Surrogate-model predictions

When Ta₂B(211) on top of SrO(100) is calculated with surrogate r2SCAN+rVV10 (remark: this method failed a lab check: work of separation), the interfacial work of separation is 1.42 J/m^2.